Pt₂Rh₄Al (I4/mmm) was studied in ML-r2SCAN, where its intrinsic resistivity at 300 K equals 21.7 μΩ·cm.

A neutral Ni vacancy in Sn2Ni3Si4 (Cmce) (Ni-rich) was studied in ML-r2SCAN, where its energy of formation equals 1.63 eV.

Zr and Sn on each other's sites in ZrMn6Sn6 (P6/mmm) (charge: 0) was studied in ML-r2SCAN, where its total energy change on exchanging the positions of two nearby atoms equals 1.35 eV.

Within ML-r2SCAN, a (11-1) slab of zirconium tungstate (ZrW₂O₈) (C2/c) (from the bulk band edges) is found to have a valence band maximum below the vacuum level of 8.78 eV.

Within ML-r2SCAN, a PtAgCu(101) slab (Pnma) is found to have a work function of 4.70 eV.

the interface of β-(Al₀.₆₂₅Ga₀.₃₇₅)₂O₃ with β-Al₀.₇₅In₀.₅Ga₀.₇₅O₃ grown on β-Al₀.₂₅In₀.₂₅Ga₁.₅O₃(010) was studied in an ML model of a dielectric-dependent hybrid with spin–orbit coupling (remark: this method failed a lab check), where its barrier height for electrons going from β-Al₁.₂₅Ga₀.₇₅O₃ to β-Al₀.₇₅In₀.₅Ga₀.₇₅O₃ equals -1.25 eV.

the interface of Ba₀.₅Pb₀.₅HfO₃ with LaScO₃ grown on Ba₀.₅Pb₀.₅SnO₃(001) was studied in an ML model of a dielectric-dependent hybrid with spin–orbit coupling (remark: this method failed a lab check), where its barrier height for holes going from Ba₀.₅Pb₀.₅HfO₃ to LaScO₃ equals 0.39 eV.

amorphous La–Ga–Te–Se (24 at.% La, 18 at.% Ga, 32 at.% Te and 26 at.% Se) was studied in ML-r²SCAN+rVV10 (remark: a learned potential made the glass), where its formation energy per atom equals -1.06 eV per atom.

Within ML-r²SCAN+rVV10, YSbBr6 (C2) is found to have an enthalpy of formation of -1.40 eV per atom.

Within ML-r2SCAN, Zn₂Sc₂O₅ (Ima2) is found to have a predicted bandgap energy of 2.65 eV.

Within ML-r²SCAN+rVV10, amorphous Ge62Se38 (remark: a learned potential made the glass) is found to have a tensile modulus of 44.4 GPa.

Within an ML model of the study of a defect (r²SCAN, against HSE06's band edges), the Li_{Ga} defect in Ag₂Ga₂SeS₃ (C2) (remark: further charges may be stable) is found to have a defect formation enthalpy at mid-gap EF under the growth conditions most favourable to the defect of 1.20 eV.

Within ML-r2SCAN, NiAuSn₂ (Pmmn) is found to have an enthalpy of formation of -0.15 eV per atom.

a SiGe(BO₃)₂(10-14) slab (R-3) was studied in ML-r2SCAN, where its valence band maximum below the vacuum level equals 6.67 eV.

Within ML-r²SCAN, quasi-harmonic to first order, ZrNi₆Ge₆ (P6/mmm) is found to have a mean linear thermal expansion coefficient at 300 K from r2SCAN of 13.1 ppm/K.

Within ML-DD-r²SCANH with spin-orbit coupling, LuGeTe₃ (P-31m) is found to have a predicted bandgap energy of 1.23 eV.

Ba2Sr4Ge3N4 (Ccce) was studied in ML-r2SCAN, where its predicted bandgap energy equals 0.00 eV.

Within ML-r2SCAN, the SiO₂/Os₃Sr interface (remark: a learned potential made the glass; this method failed a lab check) is found to have a Φm,eff of 2.99 eV.

Within ML-r2SCAN, Na3PaU2N6 (C2/m) (temperature: 300) is found to have an isotopically pure average lattice thermal conductivity at 300 K (r2SCAN, BTE) of 6.9 W/(m K).

the Au host with Hg solute at T = 800 K was studied in ML-r2SCAN, where its GB segregation free energy equals -0.25 eV.

Within ML-r2SCAN, the Ni_Zr + Zr_Ni antisite pair in Zr₂NiP (P2₁/m) (charge: 0) is found to have a total energy change on exchanging the positions of two nearby atoms of 4.61 eV.

Within ML-r²SCAN+rVV10, a bilayer of ScSiI (remark: this method failed a lab check) is found to have an ideal work of separation of 0.303 J/m2.

Within ML-r²SCAN+rVV10 with HSE06 band edges, Y(0001) on YOF(0001) (rhombohedral oxyfluoride structure) is found to have an n-type barrier height of 1.42 eV.

ZrNi on SiGe(001) was studied in ML-r²SCAN with HSE06 band edges (remark: this method failed a lab check), where its n-type barrier height equals 0.49 eV.

Within ML-HSE06 with spin–orbit coupling, Ge/Al0.5Ga0.5As0.6875P0.3125 on GaSb(001) (remark: this method failed a lab check) is found to have a barrier height for electrons going from Ge to Al₀.₅Ga₀.₅As₀.₆₈₇₅P₀.₃₁₂₅ of 0.49 eV.

Y2ZnIn3 (Fmmm) was studied in ML-r2SCAN, where its ωp equals 3.89 eV.

Within ML-r2SCAN, Y₃AgGeS₇ (P6₃) is found to have a static dielectric constant ε0 of 15.9.

Within ML-r²SCAN+rVV10, Li(110) on a Ta-terminated Ta₂AlC(0001) (211 MAX type) substrate (remark: this method failed a lab check) is found to have a work of separation W_sep of 2.33 J/m2.

Ba₂LaO₃F (P4/nmm) was studied in ML-r2SCAN (remark: without LO-TO splitting), where its highest optical phonon frequency at Γ equals 512 cm⁻¹.

Within ML-r²SCAN with hybrid band edges, La₀.₆Nd₀.₄O₁.₅ in contact with 4H-SiC (remark: a learned potential made the glass; this method failed a lab check; 4f levels left out) is found to have a conduction band offset (La₀.₆Nd₀.₄O₁.₅ relative to 4H-SiC) of -0.07 eV.

amorphous HfAlON (25.7 at.% Hf, 10.5 at.% Al, 56.7 at.% O and 7 at.% N) was studied in ML-r2SCAN (remark: a learned potential made the glass), where its total dielectric constant (electronic + ionic) equals 17.4.

Au(100) deposited on Ca₃WO₆(010), fit 3 was studied in ML-r²SCAN+rVV10 with HSE06 band edges (remark: this method failed a lab check), where its n-type barrier height equals 1.47 eV.